Estimates for ideal, clean interfaces

| Formula | Method | Remark | Result |
|---|---|---|---|
| film of LaZn (100) on Cs2PtCl6 (100) | ML-r²SCAN+rVV10 | this method failed a lab check: work of separation | separation work 1.62 J m⁻² |
| film of Pd2Si (11-21) on La4Ti3O12 (0001) | ML-r²SCAN+rVV10 | this method failed a lab check: work of separation | separation work 1.23 J m⁻² |
| film of TaSe3 (001) on Cu2SiS3 (010) | ML-r²SCAN+rVV10 | this method failed a lab check: work of separation | separation work 0.51 J m⁻² |
| film of Nb5Si3 (110) on Na (110) | ML-r²SCAN+rVV10 | - | separation work 1.37 J m⁻² |
| film of YPd3 (111) on TaNi3 (100) | ML-r²SCAN+rVV10 | - | separation work 3.81 J m⁻² |
| film of Sr2NI (10-14) on CsO (011) | ML-r²SCAN+rVV10 | - | separation work 0.23 J m⁻² |
| P6/mmm SrPd5(10-10) on R-3m CaCN2(01-12) | ML-r²SCAN+rVV10 | this method failed a lab check: work of separation | separation work 0.97 J m⁻² |
| Sr (001)–Mo2C (111) interface | ML-r²SCAN+rVV10 | this method has passed no lab check, and failed one on pairs that react | ideal work of separation (W_sep) 1.92 J m⁻² |
| film of TiN (100) on ScSb (100) | ML-r²SCAN+rVV10 | - | separation work 1.09 J m⁻² |
| film of AlB2 (10-12) on HoTe (100) | ML-r²SCAN+rVV10 | - | separation work 1.72 J m⁻² |
| film of Cu (110) on Ba3SiO5 (110) | ML-r²SCAN+rVV10 | this method failed a lab check: work of separation | separation work 1.15 J m⁻² |
| film of MnGa (001) on CoSi2 (111) | ML-r²SCAN+rVV10 | - | separation work 3.55 J m⁻² |